Surrogate-model predictions

Formula, Method, Remark, Work of separation [J m⁻²]
SrTiO3 (110) with an Ir3Si (110) overlayer, ML-r²SCAN+rVV10, this method failed a lab check: work of separation, 1.6
TiSi2 (021) [Cmcm] with a Ta (100) overlayer, ML-r²SCAN+rVV10, -, 4.28
Co2MnGa (110) with a TaTe4 (100) overlayer, ML-r²SCAN+rVV10, -, 1.45
I41/amd YSi2(001) on Pm-3m YMg(110), ML-r²SCAN+rVV10, -, 2.44